Surrogate-model predictions

anatase TiO<sub>2</sub> (space group I4<sub>1</sub>/amd, #141), complex formed by substitutional Sb on the Ti site and substitutional Sc on the Ti site | estimated HSE06 | binding energy E<sub>b</sub> ((Sb<sub>Ti</sub>–Sc<sub>Ti</sub>)<sup>+</sup> formed from Sb<sub>Ti</sub><sup>+</sup> + Sc<sub>Ti</sub><sup>0</sup>, energy cost of separating the pair): 0.02 eV
HfZrO<sub>4</sub> (space group Pc, #7), complex formed by substitutional La on the Zr site and interstitial Hf, an ordered alloy | ML-estimated HSE06 | binding energy E<sub>b</sub> ((La<sub>Zr</sub>–Hf<sub>i</sub>)<sup>0</sup> formed from La<sub>Zr</sub><sup>-</sup> + Hf<sub>i</sub><sup>+</sup>, energy cost of separating the pair): 0.59 eV
monoclinic ZrO<sub>2</sub>, complex formed by substitutional Nb on the Zr site and a Li interstitial defect | ML-predicted HSE06 | binding energy E<sub>b</sub> (Fermi level at the host's own trapped hole's level, energy cost of separating the pair): -0.05 eV
2H-WS2 (space group P63/mmc), Si on W's site next to interstitial H | ML-predicted HSE06 | binding energy E<sub>b</sub> (neutral defects, energy cost of separating the pair): 2.02 eV
GaAs, complex formed by a Ga vacancy defect and a Ni interstitial defect | estimated HSE06 | binding energy E<sub>b</sub> (neutral defects, energy cost of separating the pair): 1.57 eV
MgO (space group Fm-3m), interstitial H next to interstitial Na | ML-predicted HSE06 | binding energy E<sub>b</sub> ((H<sub>i</sub>–Na<sub>i</sub>)<sup>2+</sup> formed from H<sub>i</sub><sup>+</sup> + Na<sub>i</sub><sup>+</sup>, energy cost of separating the pair): -0.23 eV
α-Al2O3 (space group R-3c), Ga on Al's site next to interstitial vanadium (V, which isn't a vacancy) | ML-HSE06 | binding energy E<sub>b</sub> ((Ga<sub>Al</sub>–vanadium<sub>i</sub>)<sup>+</sup> formed from Ga<sub>Al</sub><sup>0</sup> + vanadium<sub>i</sub><sup>+</sup>, energy cost of separating the pair): 0.27 eV
rutile SnO2 (space group P42/mnm), Mg on Sn's site next to Ta on Sn's site | ML-HSE06 | binding energy E<sub>b</sub> ((Mg<sub>Sn</sub>–Ta<sub>Sn</sub>)<sup>0</sup> formed from Mg<sub>Sn</sub><sup>-</sup> + Ta<sub>Sn</sub><sup>+</sup>, energy cost of separating the pair): 0.94 eV
rhombohedral LaAlO<sub>3</sub>, complex formed by substitutional Mn on the La site and a N interstitial defect | ML-HSE06 | binding energy E<sub>b</sub> ((Mn<sub>La</sub>–N<sub>i</sub>)<sup>3-</sup> formed from Mn<sub>La</sub><sup>2-</sup> + N<sub>i</sub><sup>-</sup>, energy cost of separating the pair): 0.51 eV
zinc-blende ZnSe (space group F-43m), Cl on Se's site next to K on Zn's site | ML-predicted HSE06 | binding energy E<sub>b</sub> ((Cl<sub>Se</sub>–K<sub>Zn</sub>)<sup>0</sup> formed from Cl<sub>Se</sub><sup>+</sup> + K<sub>Zn</sub><sup>-</sup>, energy cost of separating the pair): 0.91 eV
wurtzite GaN (space group P63mc), interstitial Cu next to interstitial Li | ML-estimated HSE06 | binding energy E<sub>b</sub> (E<sub>F</sub> at the CBM, energy cost of separating the pair): 1 eV
diamond-cubic Ge (space group Fd-3m), interstitial F next to interstitial Li | ML-predicted HSE06 | binding energy E<sub>b</sub> (neutral defects, energy cost of separating the pair): 1.3 eV